Crystal, Theory, Remark, Result
Al0.4375In0.5625As/InP heterojunction on a (001) In0.1875Al0.8125P substrate, ML-HSE06 + SOC, this method failed a lab check, valence-band offset (In0.5625Al0.4375As minus InP) 0.28 eV
Cd0.125Zn0.875Se/InAs heterojunction on a (001) InP substrate, ML-HSE06 + SOC, this method failed a lab check, valence-band offset (Zn0.875Cd0.125Se minus InAs) -0.88 eV
GaSb0.875As0.125/In0.375Al0.625As0.5Sb0.5 heterojunction on a (001) AlAs substrate, ML-HSE06 + SOC, this method failed a lab check, valence-band offset (GaAs0.125Sb0.875 minus In0.375Al0.625As0.5Sb0.5) 0.55 eV
InP0.4375As0.5625/MgTe0.25S0.75 heterojunction on a (001) In0.125Ga0.875As substrate, ML-HSE06 + SOC, this method failed a lab check, valence-band offset (InAs0.5625P0.4375 minus MgS0.75Te0.25) 1.14 eV
In0.1875Ga0.8125As0.1875P0.8125/Ga0.1875Al0.8125As heterojunction on a (001) GaAs substrate, ML-HSE06 + SOC, this method failed a lab check, valence-band offset (In0.1875Ga0.8125As0.1875P0.8125 minus Al0.8125Ga0.1875As) 0.16 eV
In0.125Al0.875As0.25Sb0.75/InP heterojunction on a (001) InP substrate, ML-HSE06 + SOC, this method failed a lab check, valence-band offset (In0.125Al0.875As0.25Sb0.75 minus InP) 0.81 eV
Al0.1875In0.8125As/InSb0.5As0.5 heterojunction on a (110) GaAs0.25Sb0.75 substrate, ML-HSE06 + SOC, this method failed a lab check, valence-band offset (In0.8125Al0.1875As minus InAs0.5Sb0.5) -0.76 eV
Al0.875In0.125As/In0.25Al0.125Ga0.625As0.5P0.5 heterojunction on a (001) InP substrate, ML-HSE06 + SOC, this method failed a lab check, valence-band offset (In0.125Al0.875As minus In0.25Al0.125Ga0.625As0.5P0.5) -0.27 eV